# Learned estimates of DFT results for known or invented materials (not first-principles results)

Ge36Si47Te17 glass (at.%) by ML-r²SCAN with HSE06's shift (remark: a learned potential made the glass; this method failed a lab check) => predicted optical band gap Eg from the Tauc plot 0.71 eV
amorphous B63Si28La9 oxynitride with 24% N by ML-r²SCAN with HSE06's shift (remark: a learned potential made the glass; this method failed a lab check) => predicted optical band gap Eg from the Tauc plot 5.38 eV
Si0.55La0.45O1.04N0.49 glass by ML-r²SCAN with HSE06's shift (remark: a learned potential made the glass; this method failed a lab check) => predicted optical band gap Eg from the Tauc plot 4.37 eV
amorphous As43Se35Te22 by ML-r²SCAN with HSE06's shift (remark: a learned potential made the glass; this method failed a lab check) => predicted optical band gap Eg from the Tauc plot 1.08 eV
amorphous Si89Ti11 oxide by ML-r²SCAN with HSE06's shift (remark: a learned potential made the glass; this method failed a lab check) => predicted optical band gap Eg from the Tauc plot 5.19 eV
amorphous Zr58La24Si18 oxide by ML-r²SCAN with HSE06's shift (remark: a learned potential made the glass; this method failed a lab check) => predicted optical band gap Eg from the Tauc plot 5.35 eV
Si0.96Zr0.04O1.36N0.43 glass by ML-r²SCAN with HSE06's shift (remark: a learned potential made the glass; this method failed a lab check) => predicted optical band gap Eg from the Tauc plot 4.73 eV
Ge22Si16As14S48 glass (at.%) by ML-r²SCAN with HSE06's shift (remark: a learned potential made the glass; this method failed a lab check) => predicted optical band gap Eg from the Tauc plot 1.49 eV
Nb2O5–PbO glass (66.7 mol% Nb2O5, 33.3 mol% PbO) by ML-r²SCAN with HSE06's shift (remark: a learned potential made the glass; this method failed a lab check) => predicted optical band gap Eg from the Tauc plot 3.99 eV
amorphous Ge18Se73Te9 by ML-r²SCAN with HSE06's shift (remark: a learned potential made the glass; this method failed a lab check) => predicted optical band gap Eg from the Tauc plot 1.49 eV
amorphous Ge31Ag40Sb29 by ML-r²SCAN with HSE06's shift (remark: a learned potential made the glass; this method failed a lab check) => predicted optical band gap Eg from the Tauc plot 0.53 eV
amorphous Si51La31B18 oxide by ML-r²SCAN with HSE06's shift (remark: a learned potential made the glass; this method failed a lab check) => predicted optical band gap Eg from the Tauc plot 6.52 eV
(SiO2)0.45(Y2O3)0.192(B2O3)0.132(SrO)0.225 glass by ML-r²SCAN with HSE06's shift (remark: a learned potential made the glass; this method failed a lab check) => predicted optical band gap Eg from the Tauc plot 6.31 eV
Si0.56Al0.44O0.85N0.62 glass by ML-r²SCAN with HSE06's shift (remark: a learned potential made the glass; this method failed a lab check) => predicted optical band gap Eg from the Tauc plot 5.22 eV
Si0.64Bi0.36O0.63N0.8 glass by ML-r²SCAN with HSE06's shift (remark: a learned potential made the glass; this method failed a lab check) => predicted optical band gap Eg from the Tauc plot 3.24 eV
amorphous Zr70Al30 oxynitride with 50% N by ML-r²SCAN with HSE06's shift (remark: a learned potential made the glass; this method failed a lab check) => predicted optical band gap Eg from the Tauc plot 3.21 eV